Predictions of a model fitted to DFT for materials that may not exist (not first-principles results)

HfSrMgOx glass (Hf:Sr:Mg = 50:39:11) by ML-r2SCAN+rVV10 (remark: a learned potential made the glass) -> mass density (ρ) 6.79 g cm⁻³